## Co-Fe-P glass (30 at.% Fe and 12 at.% P, balance Co)
ML-r2SCAN results
remark: a learned potential made the glass
energy of formation ΔEf: 0.0 eV per atom

## Sr7Pd(BO3)6 in R-3
ML-HSE06 results
high-frequency relative permittivity: 3.3

## Al2O5 in Cmcm
ML-r2SCAN+U+rVV10 results
hole effective mass: 2.7 m0

## BaMgMoO5 in P-1
ML-GW (G₀W₀@r2SCAN) results
predicted electronic band gap: 4.9 eV

## a-HfO2 with a crystalline Tl metal gate, interfacial oxygen 7 nm⁻²
ML-r2SCAN results
remark: a learned potential made the glass
unrelaxed work of adhesion: 2.6 J m-2

## BeHfN2 in I41/amd, antisite Hf on the Be sublattice
ML-DD-RSH-CAM results
remark: further charges may be stable
(0/1+) level relative to the valence band maximum: 2.3 eV

## Ga2O3 in C2/m, O-site C
ML-DD-RSH-CAM results
remark: further charges may be stable
acceptor ionization energy (1-/0): 4.8 eV

## cubic SrF2 (110)/cubic GaP (110) junction
ML-r2SCAN+rVV10 with HSE06 band edges results
valence-band offset (SrF2 minus GaP): -5.4 eV